Surrogate-model predictions

formula, symmetry, system, method, remark, result
HfZrO4 (hafnium zirconate), Pc, "complex formed by germanium replacing hafnium and a vacancy on the oxygen sublattice, ordered alloy phase", ML-predicted DFT-HSE06, shallow levels aren't counted, charge-state transition level (+2/0) referenced to the VBM 3.45 eV
zinc-blende boron nitride, -, complex formed by niobium replacing boron and zirconium replacing boron, estimated DFT-HSE06, shallow levels aren't counted, charge-state transition level (+1/0) referenced to the VBM 4.08 eV